Estimates, from a fitted model

compound | ML-estimated Debye temperature Θ_D [K]
PrZnIn: 263
Dy2Gd3Al9: 360
Ce2LuIrC6: 322
Na0.2K0.8Ag2PS4: 223
Na2.96K0.04BS3: 281
Nb3Sb2: 267
Li5SnP3: 445
CeLu3: 155
Cs4BeAs2: 118
Au0.1Pd0.9Te2: 207
Sr2CuTe0.15W0.85O6: 365
Yb2LuGe2: 217
PbI4: 96.7
Gd2Te3.92Ge0.08O11: 284
EuBi2: 140
Sr2V3(AsO)2: 313